Task: estimate the ML-r2SCAN+rVV10 result for Fd-3m ZnAl2S4(111) on R-3c LaAlO3(10-14) (remark: this method failed a lab check).
Answer: work of separation per unit area 1.5 J m⁻²

Q: What does ML-r2SCAN+rVV10 give for P213 OsSi(100) on Fm-3m CaF2(110) (remark: this method failed a lab check)?
A: The work of separation per unit area is 0.9 J m⁻².

Q: What does ML-r2SCAN+rVV10 give for a film of cubic CsF(110) on hexagonal Si3N4(10-10) (remark: this method failed a lab check)?
A: The work of separation per unit area is 1.6 J m⁻².

Task: estimate the ML-r2SCAN+rVV10 result for a film of tetragonal Cu2CdGeSe4(001) on PbFCl-type NdSF(001) (remark: this method failed a lab check).
Answer: work of separation per unit area 0.6 J m⁻²

Task: estimate the ML-r2SCAN+rVV10 result for a film of trigonal Co2AlSi2(01-11) on cubic ZnTe(110) (remark: this method failed a lab check).
Answer: work of separation per unit area 0.9 J m⁻²

Q: What does ML-r2SCAN+rVV10 give for a film of cubic RuAl(111) on monoclinic B4C(010) (remark: this method failed a lab check)?
A: The work of separation per unit area is 5.0 J m⁻².

Q: What does ML-r2SCAN+rVV10 give for a film of face-centered cubic Pt(100) on tetragonal CaO2(001) (remark: this method failed a lab check)?
A: The work of separation per unit area is 1.5 J m⁻².

Q: What does ML-r2SCAN+rVV10 give for a film of NaCl-type LiI(100) on monoclinic V2O5(001) (remark: this method failed a lab check)?
A: The work of separation per unit area is 0.3 J m⁻².